These calculated values have been blurred a little, so none is exact

When interstitial Cl carrying total charge +1 in TiO2 in P42/mnm (rutile) is calculated with approximate r2SCAN, the kinetic barrier to long-range diffusion (along [0 0 1]) is 1.66 eV.

We ran approximate r2SCAN on the -4 state of Zn(Ga) diffusing via V(Ga) in GaN (wurtzite) (remark: The guest and the vacancy have formal charges of one sign, so they may repel, and be kept together only by the definition) and found that its activation energy for migration (within the (0 0 1) plane) is 2.52 eV.

We ran approximate r2SCAN on interstitial Li atoms carrying total charge +1 in bulk 2H-WS2 and found that its migration barrier (within the (0 0 1) plane) is 0.54 eV.

When interstitially diffusing P with charge -1 in CaF2 (fluorite-type) is calculated with approximate r2SCAN, the migration enthalpy (within the (1 1 1) plane) is 0.16 eV.

When the B_C-V_C pair in charge state -2 in C (diamond-cubic, unpaired electrons: 1) is calculated with approximate r2SCAN, the migration barrier (in all three dimensions) is 3.65 eV.

We ran approximate r2SCAN on Zn hopping via vacancies in BeO in P63mc (wurtzite, on Be's site, paired with a vacancy of Be, charge -2) and found that its activation energy for migration (within the (0 0 1) plane) is 1.78 eV.

We ran approximate HSE06 on interstitial molybdenum diffusion in Ge in Fd-3m (diamond-cubic, charge 0) (remark: At the highest saddle the closed shell isn't the lowest electronic state; If the spin changes on the way, to 2 unpaired electrons, the barrier in r2SCAN in the smaller cell could be as low as 0.80 eV; If the spin changes on the way, to 4 unpaired electrons, the barrier in r2SCAN could be as low as 0.80 eV; If the spin changes on the way, to 4 unpaired electrons, the barrier in HSE06 could be as low as 0.87 eV) and found that its migration barrier (in all three dimensions) is 1.34 eV.

We ran approximate r2SCAN on the interstitial Ga atom, q = +1 in ZnSe (zinc-blende) and found that its energy barrier for diffusion (excluding formation) (in all three dimensions) is 0.79 eV.